Estimates, from a fitted model

Figure 3. Structure of CsEuGeS4, whose ML-estimated smallest direct gap is 1.42 electron volts.